At the ML-r2SCAN+rVV10 level, a NiSi2(110)/Ca4Bi2O(001) stack, coincidence cell 2 (remark: this method failed a lab check) shows a work of separation of 0.82 J/m².
According to ML-r2SCAN meta-GGA, neutral V_S in Sc2GaAg2Pt2S5 (space group Cc) (S-rich) has a formation energy of 1.86 eV.